formula	space group	functional	remark	theoretical minimum κ$_{L}$ [W/(m K)]
monoclinic MgY$_{2}$SbTe$_{5}$	#5	ML-r²SCAN+rVV10	-	0.39
orthorhombic ScCoTe	#63	ML-r2SCAN meta-GGA	probably metallic, and in good metals electrons carry most of the heat	0.61
tetragonal ordered Ba$_{0.25}$Sr$_{0.75}$Zn	#123	ML-r2SCAN meta-GGA	probably metallic, and in good metals electrons carry most of the heat	0.42
Ba2Bi3Se6	C2/m	ML-r²SCAN+rVV10	probably metallic, and in good metals electrons carry most of the heat	0.34